Machine-learning estimates, not calculations

monoclinic HfO2, nearest-neighbor pair of a carbon atom at an interstitial site and phosphorus replacing a hafnium atom | ML-estimated HSE06 | binding energy (positive if they attract) (P_Hf(+1) + C_i(+4) → P_Hf–C_i(+5)): 0.74 eV
C (space group Fd-3m), Be_C-Fe_i complex | surrogate HSE06 | defect-pair binding energy for Be_C(-2) + Fe_i(+1) → Be_C–Fe_i(-1): 3.56 eV
zinc-blende GaP (space group F-43m), Cu_Ga substitutional defect and Ti occupying one Ga site on neighbouring sites | ML-predicted HSE06 | binding energy evaluated at mid-gap: 0.67 eV
wurtzite GaN, Be interstitial immediately neighbouring I at a site normally held by N | ML-predicted HSE06 | energy released by the reaction I_N(0) + Be_i(+2) + 2 e⁻ → I_N–Be_i(0): 0.59 eV
LaAlO3, Ni atom at an interstitial site with charge 0, rhombohedral | surrogate r2SCAN | migration energy: 1.19 eV
Mo (space group Im-3m), Cd migration by the vacancy mechanism, bcc, on Mo's site, paired with a vacancy of Mo | ML-estimated r2SCAN | hopping barrier for long-range diffusion: 1.59 eV
AlN (space group P63mc), Mo migration by the vacancy mechanism, wurtzite, on Al's site, paired with a vacancy of Al, charge 0 | surrogate r2SCAN | energy barrier for diffusion (excluding formation): 3.12 eV
SiO2 (space group P3221), Pd migration by the interstitial mechanism, α-quartz, charge +2 | ML-r2SCAN | migration barrier: 0.46 eV
SiGe, ordered as zinc blende (the real alloy is random), single Al atom replacing Ge and an interstitial H atom on neighbouring sites | surrogate HSE06 | binding energy (positive if they attract) (Fermi level at the valence band's top): 0.79 eV
α-quartz GeO2 (space group P3121), complex of tellurium on the oxygen site and the germanium vacancy | ML-HSE06 | energy lowering upon pairing, Te_O(+1) + v_Ge(0) → Te_O–v_Ge(+1): 7.36 eV
InGaZnO4, +1 state of Fe on interstitial sites, ordered crystalline | estimated r2SCAN | rate-limiting migration barrier: 0.42 eV
β-Ga2O3, V_O-C_i complex | ML-estimated HSE06 | binding energy with the Fermi level at the conduction band's bottom: 1.09 eV